These calculated values have been blurred a little, so none is exact.

For the F_O-Zr_Al associate in sapphire (alumina), the approximate HSE06 hybrid DFT complex binding energy for neutral defects (positive = bound) is about 2.2 eV.
For the La_Hf-Mg_Hf associate in ferroelectric orthorhombic hafnium oxide (remark: the host may rearrange around Mg_Hf(0)), approximate HSE06 hybrid DFT gives the complex binding energy for neutral defects (positive = bound) as 1.12 eV.
The complex binding energy for neutral defects (positive = bound) obtained with approximate HSE06 hybrid DFT for the Nb_W-O_Se associate in 2H-tungsten diselenide is about 0.71 eV.
Approximate HSE06 hybrid DFT | the P_Ge-P_Si associate in zinc-blende SiGe (an ordered alloy) (remark: P_Ge–P_Si can rearrange into a lower defect; P_Si(+1) can rearrange into a lower defect) | complex binding energy for neutral defects (positive = bound) | 0.65 eV
This section concerns Ga on Zn's site next to interstitial O in InGaZnO4 (P2/m, an ordered alloy), whose complex binding energy for neutral defects (positive = bound) in approximate HSE06 hybrid DFT is 0.26 eV.
Evaluating the complex binding energy for neutral defects (positive = bound) for Al on Zn's site next to a vacancy of Te in ZnTe (F-43m) (remark: the host may rearrange around Al_Zn–v_Te(0); Al_Zn–v_Te can rearrange into a lower defect; v_Te can rearrange into a lower defect) with approximate HSE06 hybrid DFT gives 0.38 eV.
The complex binding energy for neutral defects (positive = bound) obtained with approximate HSE06 hybrid DFT for the S_O-Zn_i associate in ZnO (zinc oxide) is 0.74 eV.
With exchange and correlation described by approximate HSE06 hybrid DFT, the complex binding energy for neutral defects (positive = bound) for the Ti_Al-Y_Al associate in AlN (aluminum nitride) is -0.67 eV.
We consider the B_Si-Si_i associate in Si (silicon), for which the approximate HSE06 hybrid DFT complex binding energy for neutral defects (positive = bound) is about 0.8 eV.
For the Ga_As-In_Ga associate in GaAs (gallium arsenide), the complex binding energy for neutral defects (positive = bound) expected from approximate HSE06 hybrid DFT is about 0.48 eV.
Density functional theory with approximate HSE06 hybrid DFT puts the complex binding energy for neutral defects (positive = bound) for the C_N-V_Ga associate in GaN (gallium nitride) (remark: C_N–v_Ga(0) can rearrange into a lower defect; C_N–v_Ga can rearrange into a lower defect) at about 2.59 eV.
For the B_Si-O_i associate in zinc-blende SiGe (an ordered alloy) (remark: B_Si(-1) can rearrange into a lower defect), approximate HSE06 hybrid DFT gives the complex binding energy for neutral defects (positive = bound) as about 0.54 eV.
The approximate HSE06 hybrid DFT prediction for the complex binding energy for neutral defects (positive = bound) of the C_O-V_O associate in beta-gallium oxide is 0.61 eV.
